Neural-network predictions for materials that may not exist:

At the ML-r²SCAN level, a neutral missing Fe atom in AuFe$_{8}$ in I4/mmm (Fe-rich chemical potentials) shows a unrelaxed formation energy of 1.63 eV.
At the ML-r²SCAN level, a neutral missing Pd atom in BaPdSn$_{3}$ in I4mm (Pd-rich chemical potentials) shows a unrelaxed formation energy of 1.94 eV.
At the ML-r²SCAN level, a neutral missing Ba atom in BaMoO$_{4}$ in I4$_{1}$/a (Ba-rich chemical potentials) shows a unrelaxed formation energy of 12.6 eV.
At the ML-r²SCAN level, a neutral missing Rh atom in RhAu$_{2}$Zn$_{3}$ in P4/mmm (Rh-rich chemical potentials) shows a unrelaxed formation energy of 1.36 eV.
At the ML-r²SCAN level, a neutral missing N atom in AcFe$_{2}$AsN in Cmcm (N-rich chemical potentials) shows a unrelaxed formation energy of 3.15 eV.
At the ML-r²SCAN level, a neutral missing In atom in Mn$_{3}$Al$_{18}$Zn$_{7}$In$_{3}$Ag in P4/mmm (In-rich chemical potentials) shows a unrelaxed formation energy of 0.77 eV.
At the ML-r²SCAN level, a neutral missing Sc atom in Li$_{4}$Sc$_{2}$O$_{5}$ in Cmmm (Sc-rich chemical potentials) shows a unrelaxed formation energy of 14.8 eV.
At the ML-r²SCAN level, a neutral missing Y atom in Y$_{2}$As in Pmmn (Y-rich chemical potentials) shows a unrelaxed formation energy of 1.56 eV.